These calculated values have been blurred a little, so none is exact.

Using approximate r2SCAN, we find that the lowest energy found relative to the nearest pair (charge -3, 4.54 Å apart) for the Mg_Hf–Lu_Hf pair in monoclinic HfO₂ is about -0.01 eV.
For reference, the approximate r2SCAN lowest energy found relative to the nearest pair (charge +1, 3.34 Å apart) for the V_O–Al_Si pair in sinoite (Si₂N₂O) is 0.45 eV.
We report the approximate r2SCAN lowest energy found relative to the nearest pair (charge +1, 4.34 Å apart) for the V_O–Mg_Al pair in rhombohedral LaAlO₃ (R3̄c, No. 167) as about 0.0 eV.
The short answer is that the approximate r2SCAN lowest energy found relative to the nearest pair (charge +2, 5.68 Å apart) for the Te_As–Te_As pair in AlAs is -0.1 eV.
With exchange and correlation described by approximate r2SCAN, the lowest energy found relative to the nearest pair (charge +4, 5.08 Å apart) for the Zr_In–Mo_In pair in bixbyite In₂O₃ (Ia3̄, No. 206) is 0.00 eV.
For the lowest energy found relative to the nearest pair (charge 0, 3.53 Å apart) of the S_O–In_Ga pair in monoclinic Ga₂O₃, approximate r2SCAN yields about -0.29 eV.
Q: What is the approximate r2SCAN lowest energy found relative to the nearest pair (charge -1, 4.52 Å apart) for B on Si's site next to Ge on Si's site in diamond cubic Si (Fd-3m)? A: 0.15 eV.
[approximate r2SCAN] The lowest energy found relative to the nearest pair (charge -2, 4.26 Å apart) for the Y_Hf–N_O pair in ordered Hf₀.₅Zr₀.₅O₂ (Pc, No. 7, ordered alloy phase) is -0.22 eV.
Going by approximate r2SCAN, the lowest energy found relative to the nearest pair (charge +2, 3.85 Å apart) for the Ge_Al–Ge_Al pair in alpha-Al₂O₃ should be 0.0 eV.
For the Sb_Ge–P_Ge pair in Ge, the approximate r2SCAN lowest energy found relative to the nearest pair (charge +2, 4.01 Å apart) is about -0.21 eV.
The lowest energy found relative to the nearest pair (charge -1, 3.64 Å apart) for the O_N–Li_Al pair in AlN, according to approximate r2SCAN, is about 1.45 eV.
[approximate r2SCAN] The lowest energy found relative to the nearest pair (charge +2, 3.08 Å apart) for the O_N–Hf_Al pair in AlN is about 0.23 eV.
